These calculated values have been blurred a little, so none is exact.

We report the approximate HSE06 metastable donor ionization energy (+1/0) for an O vacancy paired with a Mg substitutional on Ga in beta-Ga2O3 (C2/m) as about 0.4 eV.
Q: What is the approximate HSE06 metastable (0/-1) CTL below the CBM for As on C's site next to Ge on C's site in C (Fd-3m) (remark: As_C–Ge_C(-1) has rearranged away from the named sites; the host may rearrange around As_C–Ge_C(-1))? A: about 1.13 eV.
For the metastable donor ionization energy (+1/0) of an O vacancy in theta-Al2O3, approximate HSE06 yields 2.9 eV.
Approximate HSE06 puts the metastable (+4/+3) CTL below the CBM for a S substitutional on O paired with an Al substitutional on Ga in monoclinic Ga2O3 (remark: the host may rearrange around Al_Ga–S_O(+4)) at about 1.96 eV.
[approximate HSE06] The metastable (+3/+2) CTL below the CBM for an O vacancy paired with a F substitutional on O in zincite (ZnO) is 0.9 eV.
The approximate HSE06 data give the metastable (+2/+1) CTL below the CBM for a Si substitutional on Al paired with a Ge substitutional on Al in α-Al2O3 as 3.16 eV.
If approximate HSE06 is used for the F interstitial paired with a Sr substitutional on Zr in monoclinic ZrO2 (P21/c) (remark: Sr_Zr–F_i can rearrange into a lower defect), the resulting metastable (-2/-3) CTL below the CBM is 3.22 eV.
For the metastable (0/-1) CTL below the CBM for a Si substitutional on Al in theta-Al2O3 (C2/m), the approximate HSE06 value is about 0.2 eV.
Using approximate HSE06, we find that the metastable (-2/-3) CTL below the CBM for a Hf vacancy paired with a F substitutional on O in zircon-type HfSiO4 is 5.17 eV.
For a P substitutional on Si paired with a F substitutional on O in hafnon (HfSiO4), the metastable (-1/-2) CTL below the CBM expected from approximate HSE06 is 1.41 eV.
In this work, the metastable (+5/+4) CTL below the CBM for a Mo substitutional on In paired with a C substitutional on O in bixbyite In2O3 (Ia-3) (remark: a level of C_O–Mo_In may be missing) at the approximate HSE06 level is 1.3 eV.
For Al on Si's site next to interstitial H in ZrSiO4 (I41/amd), the approximate HSE06 metastable (-1/-2) CTL below the CBM is about 2.71 eV.
Based on approximate HSE06, the metastable (-1/-2) CTL below the CBM for interstitial N paired with a Hf substitutional on Al in w-AlN is estimated at 2.19 eV.
Q: What is the approximate HSE06 metastable (0/-1) CTL below the CBM for a Si substitutional on La paired with a Hf substitutional on La in hexagonal La2O3 (remark: the host may rearrange around Hf_La–Si_La(0))? A: about 0.50 eV.
The approximate HSE06 prediction for the metastable (0/-1) CTL below the CBM of interstitial O paired with a Si substitutional on Ga in InGaZnO4 (P2/m, chemically ordered alloy) is 1.53 eV.
If approximate HSE06 is used for the H interstitial paired with a Ge substitutional on Al in alpha-Al2O3 (R-3c), the resulting metastable (+2/+1) CTL below the CBM is about 3.02 eV.
For F on O's site next to N on O's site in rutile GeO2 (P42/mnm) (remark: F_O–N_O(+4) may not be converged), the metastable (+5/+4) CTL below the CBM at the approximate HSE06 level of theory is 4.6 eV.
